Estimates for ideal, clean interfaces

Compound, Functional, Remark, Work of separation [J/m²]
orthorhombic HfGe₂ (010) on rhombohedral Sb (0001), surrogate r2SCAN+rVV10, -, 1.11
In(101) on TiAl-ended Ti3AlN(111) (antiperovskite structure), surrogate r2SCAN+rVV10, "this method has passed no lab check, and failed one on pairs that react", 2.41